{"compound": "BiAsS3", "space_group": "#1", "method": "ML-r2SCAN", "mean lattice thermal conductivity with one isotope of each element at 300 K by the Boltzmann equation in r2SCAN [W/(m K)]": 0.79}
{"compound": "La3Y2CoSi7", "space_group": "#182", "method": "ML-r2SCAN", "plasma energy in r2SCAN [eV]": 1.90}
{"compound": "Sc2Mg2In (310)", "space_group": "#127", "method": "ML-r2SCAN", "work function [eV]": 3.68}
{"compound": "TaGe2 (11-22)", "space_group": "#181", "method": "ML-r2SCAN", "work function [eV]": 4.42}